These calculated values have been blurred a little, so none is exact.

Entry for a bilayer with magnesium thioaluminate on top of antimony telluride (remark: this method failed a lab check: barrier for holes): approximate r2SCAN+rVV10 with HSE06 band edges barrier height for holes going from the bottom layer to the top layer = about 0.76 eV.
The table lists the approximate r2SCAN+rVV10 with HSE06 band edges barrier height for holes going from the bottom layer to the top layer for a bilayer with PtSeS on top of tungsten disulfide (remark: this method failed a lab check: barrier for holes) as 0.7 eV.
We consider a bilayer with W0.5Mo0.5Se2 on top of hafnium disulfide (remark: this method failed a lab check: barrier for holes), for which the approximate r2SCAN+rVV10 with HSE06 band edges barrier height for holes going from the bottom layer to the top layer is -1.36 eV.
When a bilayer with MoSeTe on top of hafnium disulfide (remark: unreliable, as it has next to no gap; this method failed a lab check: barrier for holes) is treated with approximate r2SCAN+rVV10 with HSE06 band edges, the barrier height for holes going from the bottom layer to the top layer is about -1.74 eV.
Method: approximate r2SCAN+rVV10 with HSE06 band edges; property: barrier height for holes going from the bottom layer to the top layer; structure: WSeTe on Mo0.75W0.25Te2 (remark: this method failed a lab check: barrier for holes); value: -0.56 eV.
System: a bilayer with W0.75Mo0.25S2 on top of WTeS (remark: this method failed a lab check: barrier for holes); functional: approximate r2SCAN+rVV10 with HSE06 band edges; barrier height for holes going from the bottom layer to the top layer: about 0.1 eV.
Based on approximate r2SCAN+rVV10 with HSE06 band edges, the barrier height for holes going from the bottom layer to the top layer for a bilayer with indium monoselenide on top of PbBi2Te4 (remark: this method failed a lab check: barrier for holes) is estimated at about 0.69 eV.
The approximate r2SCAN+rVV10 with HSE06 band edges value of the barrier height for holes going from the bottom layer to the top layer for arsenene on SnSb2Te4 (remark: this method failed a lab check: barrier for holes) is 0.87 eV.
Entry for phosphorene on PdSe2 (remark: this method failed a lab check: barrier for holes): approximate r2SCAN+rVV10 with HSE06 band edges barrier height for holes going from the bottom layer to the top layer = about -0.93 eV.
The predicted barrier height for holes going from the bottom layer to the top layer for a bilayer with MoSeTe on top of bismuth triiodide (remark: this method failed a lab check: barrier for holes), using approximate r2SCAN+rVV10 with HSE06 band edges, is about -1.93 eV.
For a system consisting of SnS on CdI2 (remark: this method failed a lab check: barrier for holes), the approximate r2SCAN+rVV10 with HSE06 band edges barrier height for holes going from the bottom layer to the top layer is about -1.73 eV.
Property: barrier height for holes going from the bottom layer to the top layer; system: a bilayer with molybdenum diselenide on top of hafnium nitride bromide (remark: this method failed a lab check: barrier for holes); approximate r2SCAN+rVV10 with HSE06 band edges value: about -1.5 eV.
Q: What is the approximate r2SCAN+rVV10 with HSE06 band edges barrier height for holes going from the bottom layer to the top layer for a bilayer with molybdenum ditelluride on top of molybdenum trioxide (remark: unreliable, as it has next to no gap; this method failed a lab check: barrier for holes)? A: about -3.4 eV.
